These calculated values have been blurred a little, so none is exact.

We report the approximate hybrid DFT (HSE06) pair binding energy for neutral pair from neutral constituents (isolated defects minus complex) for the O_P–Zn_In complex in cubic indium phosphide (F-43m, no. 216) as about 2.3 eV.
With the approximate hybrid DFT (HSE06) functional, the pair binding energy for neutral pair from neutral constituents (isolated defects minus complex) for the F_O–Hf_Ga complex in β-gallium oxide (C2/m, no. 12) works out to about -0.35 eV.
Turning to the Ba_Hf–V_O complex in monoclinic hafnium oxide (P2_1/c, no. 14) (remark: the host may rearrange around Ba_Hf(0)), the approximate hybrid DFT (HSE06) pair binding energy for neutral pair from neutral constituents (isolated defects minus complex) amounts to about 7.50 eV.
Evaluating the pair binding energy for neutral pair from neutral constituents (isolated defects minus complex) for a pair made of gallium incorporated on the silicon sublattice and vanadium incorporated on the silicon sublattice in 4H-silicon carbide (P6_3mc, no. 186) with approximate hybrid DFT (HSE06) gives about 1.39 eV.
The approximate hybrid DFT (HSE06) value of the pair binding energy for neutral pair from neutral constituents (isolated defects minus complex) for a vacancy of Al next to interstitial H in wurtzite AlN (P63mc) (remark: v_Al can rearrange into a lower defect) is about 5.06 eV.
Applied to Zr on Ga's site next to a vacancy of Ga in beta-Ga2O3 (C2/m) (remark: Zr_Ga–v_Ga can rearrange into a lower defect; v_Ga can rearrange into a lower defect), approximate hybrid DFT (HSE06) gives the pair binding energy for neutral pair from neutral constituents (isolated defects minus complex) as 3.32 eV.
The approximate hybrid DFT (HSE06) functional places the pair binding energy for neutral pair from neutral constituents (isolated defects minus complex) for the Ge_Si–Ni_i complex in diamond cubic silicon (remark: Ge_Si–Ni_i(0) is lower with its parts further apart) at about -0.3 eV.
The pair binding energy for neutral pair from neutral constituents (isolated defects minus complex) obtained with approximate hybrid DFT (HSE06) for the As_Si–Sn_Si complex in diamond cubic silicon is about -0.01 eV.
With exchange and correlation described by approximate hybrid DFT (HSE06), the pair binding energy for neutral pair from neutral constituents (isolated defects minus complex) for the Cl_S–H_i complex in zinc-blende ZnS (F-43m, no. 216) is about 2.6 eV.
Within approximate hybrid DFT (HSE06), the pair binding energy for neutral pair from neutral constituents (isolated defects minus complex) for Ge on Y's site next to a vacancy of O in cubic Y2O3 (Ia-3) comes to about 2.3 eV.
Method: approximate hybrid DFT (HSE06); property: pair binding energy for neutral pair from neutral constituents (isolated defects minus complex); structure: the As_N–V_N complex in wurtzite gallium nitride (P6_3mc, no. 186); value: 0.6 eV.
With approximate hybrid DFT (HSE06), the pair binding energy for neutral pair from neutral constituents (isolated defects minus complex) for the Sc_Ga–H_i complex in wurtzite gallium nitride (P6_3mc, no. 186) is 0.92 eV.
